Properties predicted by machine learning for real and hypothetical materials (not first-principles results):

tetragonal MnAl₂In [P4/mmm]
functional: ML-r²SCAN
universal elastic anisotropy index: 0.40

tetragonal Y₅CuGe₂ [P4₁22]
functional: ML-r²SCAN
450 nm reflectance: 39.0 %

Cu2MgSnTe2Se2 [C2]
functional: ML-r2SCANh
predicted Eg (direct): 0.88 eV

monoclinic BaY₂Cl₈ [C2/m]
functional: ML-HSE06
birefringence δ: 0.078